Machine-learning estimates, not calculations

{"formula": "m-hafnium dioxide", "case": "pair made of a La-for-Hf substitution and a Na-for-Hf substitution", "xc": "ML-predicted HSE", "binding energy Eb for (La_Hf–Na_Hf)′′′′ from La_Hf′ + Na_Hf′′′ (positive means attraction) [eV]": -0.39}
{"formula": "low quartz (silicon dioxide)", "case": "pair made of a P-for-O substitution and the O self-interstitial", "xc": "ML-HSE", "binding energy Eb for (P_O–O_i)′ from P_O^{×} + O_i′ (positive means attraction) [eV]": 3.65}
{"formula": "wurtzite aluminum nitride", "case": "pair made of a Fe-for-Al substitution and a Zn-for-Al substitution", "xc": "ML-HSE", "binding energy Eb for (Fe_Al–Zn_Al)′′ from Fe_Al′ + Zn_Al′ (positive means attraction) [eV]": -0.49}
{"formula": "4H-SiC", "sg": "P63mc", "case": "Ga on Si's site next to vanadium (V, which isn't a vacancy) on Si's site", "xc": "ML-estimated HSE", "binding energy Eb for (Ga_Si–vanadium_Si)′′ from Ga_Si′ + vanadium_Si′ (positive means attraction) [eV]": -0.48}
{"formula": "β-gallia", "sg": "C2/m", "case": "pair made of a Lu-for-Ga substitution and the H interstitial", "xc": "surrogate HSE", "binding energy Eb for neutral pair from neutral constituents (positive means attraction) [eV]": 0.1}
{"formula": "rock-salt magnesia", "case": "pair made of a Fe-for-Mg substitution and the Be interstitial", "xc": "ML-predicted HSE", "binding energy Eb for (Fe_Mg–Be_i)′ from Fe_Mg′ + Be_i^{×} (positive means attraction) [eV]": 1.02}
{"formula": "c-silicon", "case": "pair made of a substitutional Se atom and the Fe interstitial", "xc": "surrogate HSE", "binding energy Eb for (Se_Si–Fe_i)^{••} from Se_Si^{•} + Fe_i^{•} (positive means attraction) [eV]": 0.16}
{"formula": "alpha-aluminium oxide", "sg": "R-3c", "case": "pair made of a Sn-for-Al substitution and a W-for-Al substitution", "xc": "ML-HSE", "binding energy Eb for (Sn_Al–W_Al)^{•} from Sn_Al^{•} + W_Al^{×} (positive means attraction) [eV]": 0.17}
{"formula": "hexagonal lanthanum(III) oxide", "sg": "P-3m1", "case": "pair made of the Cu interstitial and the Cu interstitial", "xc": "surrogate HSE", "binding energy Eb for neutral pair from neutral constituents (positive means attraction) [eV]": 1.14}
{"formula": "2H-tungsten diselenide", "case": "pair made of a Mo-for-W substitution and a Nb-for-W substitution", "xc": "ML-estimated HSE", "binding energy Eb for Fermi level at the conduction band minimum (positive means attraction) [eV]": -0.17}
{"formula": "CuAu-type In0.5Ga0.5As", "case": "pair made of an O-for-As substitution and the H interstitial, chemically ordered alloy", "xc": "ML-HSE", "binding energy Eb for (O_As–H_i)^{••} from O_As^{•} + H_i^{•} (positive means attraction) [eV]": 0.51}
{"formula": "zinc-blende SiGe", "sg": "F-43m", "case": "O on Ge's site next to P on Si's site, an ordered alloy", "xc": "estimated HSE", "binding energy Eb for (O_Ge–P_Si)′ from O_Ge′′ + P_Si^{•} (positive means attraction) [eV]": 1.6}